Estimates for ideal, clean interfaces

Formula; Functional; Remark; Result
P63/mmc Ta3AlC2(0001) on C2/m GaTe(20-1); estimated r²SCAN+rVV10; this method failed a lab check: work of separation; work of separation (WoS) 1.35 J/m^2
Zr2InN(0001)/Bi2GeTe4(0001) stack; estimated r²SCAN+rVV10; this method failed a lab check: work of separation; work of separation (WoS) 2.34 J/m^2
PtSn(10-11)/Pb(111) stack; estimated r²SCAN+rVV10; -; work of separation (WoS) 1.91 J/m^2
NbO(100)/SrN6(001) stack; estimated r²SCAN+rVV10; this method failed a lab check: work of separation; work of separation (WoS) 1.66 J/m^2
PdCu3(100)/LaMg3(110) stack; estimated r²SCAN+rVV10; -; work of separation (WoS) 2.98 J/m^2
YOF(0001)/cubic ZnS(110) stack; estimated r²SCAN+rVV10; -; work of separation (WoS) 0.28 J/m^2
P63/mmc Hf2S(0001) on P21/c SrBiO3(010); estimated r²SCAN+rVV10; this method failed a lab check: work of separation; work of separation (WoS) 5.62 J/m^2
CoF2(100)/BaHCl(001) stack; estimated r²SCAN+rVV10; -; work of separation (WoS) 0.42 J/m^2
Si-terminated W5Si3-type W5Si3(110)/Cu3Au(111) interface; estimated r²SCAN+rVV10; this method has passed no lab check, and failed one on pairs that react; interfacial cleavage energy 2.71 J/m^2
Fm-3m TiC(100) on Fm-3m LaTe(100); estimated r²SCAN+rVV10; -; work of separation (WoS) 1.39 J/m^2
HfN(100)/Ba2Nb5O9(001) stack; estimated r²SCAN+rVV10; -; work of separation (WoS) 1.71 J/m^2
MgAu(111)/Nb2AlC(0001) stack; estimated r²SCAN+rVV10; -; work of separation (WoS) 3.23 J/m^2
P-6m2 LiPd(0001) on Fm-3m Au(100); estimated r²SCAN+rVV10; -; work of separation (WoS) 2.84 J/m^2
Ag2SeO4(011)/CaZrO3(001) stack; estimated r²SCAN+rVV10; -; work of separation (WoS) 1.36 J/m^2
CoGa3(001)/HfPdSn(100) stack; estimated r²SCAN+rVV10; this method failed a lab check: work of separation; work of separation (WoS) 3.03 J/m^2
TiB2(10-12)/YF3(010) stack; estimated r²SCAN+rVV10; this method failed a lab check: work of separation; work of separation (WoS) 0.85 J/m^2